compound, functional, remark, work of separation [J m⁻²]
4H SiC(10-10) on Pnma SrIn2O4(100), ML-r2SCAN+rVV10, this method failed a lab check, 2.8